Within ML-DFT (r2SCAN), Nb<sub>3</sub>CoAl<sub>3</sub>Si<sub>2</sub> (space group P-62m, no. 189) is found to have a total DOS at the Fermi energy of 0.408 per eV per atom.